Surrogate-model predictions for possibly hypothetical materials (not calculations)

With ML-r2SCAN, we obtain for a neutral copper vacancy (V$_\text{Cu}$) in CuHgO$_{2}$ (Cmcm) (Cu-rich) a total magnetic moment change ΔM of 1.07 Bohr magnetons.
Calculations on a neutral sulfur vacancy (V$_\text{S}$) in RhIn$_{3}$S$_{6}$ (P2$_{1}$/m) (S-rich) with ML-r2SCAN+rVV10 yield a total magnetic moment change ΔM of 0.00 Bohr magnetons.